Surrogate-model predictions

formula, symmetry, system, method, remark, result
anatase TiO2, I41/amd, Mg on Ti's site next to interstitial Be, ML-predicted HSE06, shallow levels aren't counted, transition level below conduction band (+2/0) 2.72 eV
ZnS (zinc sulfide), No. 216, "Al_i migration, zinc-blende, q = +3", surrogate HSE06, -, migration barrier 1.57 eV